| crystal | theory | remark | W$_{sep}$ [J/m2] |
|---|---|---|---|
| NiB (010) on Cu (110), fit 3 | ML-r²SCAN+rVV10 | this method failed a lab check | 3.01 |
| CeO$_2$ (111) on MgV$_2$O$_6$ (001) | ML-r²SCAN+rVV10 | this method failed a lab check | 1.30 |
| Cs$_2$S (101) on MgS (100) | ML-r²SCAN+rVV10 | this method failed a lab check | 0.26 |
| P4/nmm CuMnAs(001) on I-42m Cu2CdSnS4(001) | ML-r²SCAN+rVV10 | this method failed a lab check | 1.78 |
| Be (10$\bar{1}$0) on hexagonal MoTe$_2$ (0001) | ML-r²SCAN+rVV10 | this method failed a lab check | 0.55 |
| Pt (100) on CrO$_2$ (100) | ML-r²SCAN+rVV10 | this method failed a lab check | 1.86 |
| In (001) on InTaO$_4$ (010) | ML-r²SCAN+rVV10 | this method failed a lab check | 0.76 |
| Pna21 CdP2(100) on P-4m2 CdZnTe2(112) [zincblende (110)] | ML-r²SCAN+rVV10 | this method failed a lab check | 0.45 |
| Pt$_6$Si$_5$ (001) on Ba$_2$Bi$_2$O$_5$ (011) | ML-r²SCAN+rVV10 | this method failed a lab check | 1.71 |
| HoMg (110) on Cu$_2$HgGeS$_4$ (110) | ML-r²SCAN+rVV10 | this method failed a lab check | 3.05 |
| C2/c CaGa4O7(100) on F-43m GaN(110) | ML-r²SCAN+rVV10 | this method failed a lab check | 2.21 |
| P63/mmc Ti2AlN(0001) on Pm-3n Nb3Pt(111) | ML-r²SCAN+rVV10 | this method failed a lab check | 4.57 |
| Cmc21 ZrGeTe4(010) on P-3m1 HfS2(0001) | ML-r²SCAN+rVV10 | this method failed a lab check | 0.21 |
| BaTe$_3$ (001) on ZnGa$_2$O$_4$ (100) | ML-r²SCAN+rVV10 | this method failed a lab check | 1.18 |
| SrN$_2$O$_6$ (100) on GdTaO$_4$ (001) | ML-r²SCAN+rVV10 | this method failed a lab check | 0.75 |
| P6322 Ni3N(0001) on Pnnm In4Te3(010) | ML-r²SCAN+rVV10 | this method failed a lab check | 1.75 |
| P3m1 CuScS2(11-20) on Pm-3m SrTiO3(100) | ML-r²SCAN+rVV10 | this method failed a lab check | 1.14 |
| Pm-3m HoHg(111) on P-6m2 GaSe(0001) | ML-r²SCAN+rVV10 | this method failed a lab check | 1.35 |
| TiO$_2$ (100) (P4$_2$/mnm) on AlNbO$_4$ (110) | ML-r²SCAN+rVV10 | this method failed a lab check | 0.96 |
| cubic GeTe (110) on SnSe (100) (Pnma) | ML-r²SCAN+rVV10 | this method failed a lab check | 0.40 |
| Cmcm TiSi2(010) on I4/mmm Pt2Si(112) | ML-r²SCAN+rVV10 | this method failed a lab check | 3.27 |
| I-42m Cu2CdSnS4(001) on R-3m KLaTe2(01-12) | ML-r²SCAN+rVV10 | this method failed a lab check | 0.44 |
| WN (0001) on Ar (100) | ML-r²SCAN+rVV10 | this method failed a lab check | 0.13 |
| Fm-3m NiSi2(110) on C2/m Ga4GeO8(20-1) | ML-r²SCAN+rVV10 | this method failed a lab check | 0.60 |